amorphous W42Zr33C25 oxide; ML-r2SCAN meta-GGA (remark: a learned potential made the glass); static dielectric constant ε0 10.8
(Sc₂O₃)₀.₃₇(Ta₂O₅)₀.₃₁₁(HfO₂)₀.₃₁₉ glass; ML-r2SCAN meta-GGA (remark: a learned potential made the glass); static dielectric constant ε0 20.1
(WO₃)₀.₅₃₃(Lu₂O₃)₀.₁₁₁(HfO₂)₀.₂₁₁(ZnO)₀.₁₄₄ glass; ML-r2SCAN meta-GGA (remark: a learned potential made the glass); static dielectric constant ε0 12.2
Si₃As₉Se₆₉S₁₉ glass (at.%); ML-r2SCAN meta-GGA (remark: a learned potential made the glass); static dielectric constant ε0 7.50
Si₀.₆Y₀.₂₈Ca₀.₁₂O₀.₆₄₆N₀.₇₂₉ glass; ML-r2SCAN meta-GGA (remark: a learned potential made the glass); static dielectric constant ε0 12.2
(ZrO₂)₀.₄₇₃(TiO₂)₀.₄₅₂(Nb₂O₅)₀.₀₇₅ glass; ML-r2SCAN meta-GGA (remark: a learned potential made the glass); static dielectric constant ε0 26.1
Si₄₇C₄₃O₁₀ glass (at.%, density 2.305 g/cm³); ML-r2SCAN meta-GGA (remark: a learned potential made the glass); static dielectric constant ε0 10.1
(Al₂O₃)₀.₄₆₈(SiO₂)₀.₄₁₃(Y₂O₃)₀.₁₁₉ glass; ML-r2SCAN meta-GGA (remark: a learned potential made the glass); static dielectric constant ε0 8.5
amorphous Hf13In7Se80; ML-r2SCAN meta-GGA (remark: a learned potential made the glass); static dielectric constant ε0 13.6
amorphous Si50Mg33Nb9Y8 oxynitride with 56% N; ML-r2SCAN meta-GGA (remark: a learned potential made the glass); static dielectric constant ε0 11.7
amorphous Si64P17B13Te6 oxide; ML-r2SCAN meta-GGA (remark: a learned potential made the glass); static dielectric constant ε0 4.41
Ti₆₂C₃₈ glass (at.%, density 2.428 g/cm³); ML-r2SCAN meta-GGA (remark: a learned potential made the glass); static dielectric constant ε0 16.9
As₆Sb₁₀B₁₄Se₇₀ glass (at.%); ML-r2SCAN meta-GGA (remark: a learned potential made the glass); static dielectric constant ε0 11.7
Al₀.₆₂B₀.₂₁Si₀.₁₇O₁.₀₅₇N₀.₃₅₂ glass; ML-r2SCAN meta-GGA (remark: a learned potential made the glass); static dielectric constant ε0 7.49
(Nb₂O₅)₀.₅₇(Y₂O₃)₀.₁₈₄(PbO)₀.₂₄₆ glass; ML-r2SCAN meta-GGA (remark: a learned potential made the glass); static dielectric constant ε0 22.4
amorphous Al36Si30Hf22Zr12 oxynitride with 39% N; ML-r2SCAN meta-GGA (remark: a learned potential made the glass); static dielectric constant ε0 13.0
amorphous Ga58Al42 oxide; ML-r2SCAN meta-GGA (remark: a learned potential made the glass); static dielectric constant ε0 10.2
Ge₄₃Si₈Te₂₁Se₂₈ glass (at.%); ML-r2SCAN meta-GGA (remark: a learned potential made the glass); static dielectric constant ε0 20.3
a-YSiOxNy (Y:Si = 56:44, O:N = 88:12); ML-r2SCAN meta-GGA (remark: a learned potential made the glass); static dielectric constant ε0 12.8
(HfO₂)₀.₅₀₃(SiO₂)₀.₃₈(Ta₂O₅)₀.₀₆₇(La₂O₃)₀.₀₅ glass; ML-r2SCAN meta-GGA (remark: a learned potential made the glass); static dielectric constant ε0 12.6
(HfO₂)₀.₇₅₈(La₂O₃)₀.₁₆₁(Al₂O₃)₀.₀₈₁ glass; ML-r2SCAN meta-GGA (remark: a learned potential made the glass); static dielectric constant ε0 19.5
Ge₃₅Si₈As₂₃S₃₄ glass (at.%); ML-r2SCAN meta-GGA (remark: a learned potential made the glass); static dielectric constant ε0 15.3
amorphous Ba89Nb11 oxide; ML-r2SCAN meta-GGA (remark: a learned potential made the glass); static dielectric constant ε0 17.5
(La₂O₃)₀.₇₅(Sc₂O₃)₀.₂₅ glass; ML-r2SCAN meta-GGA (remark: a learned potential made the glass); static dielectric constant ε0 25.4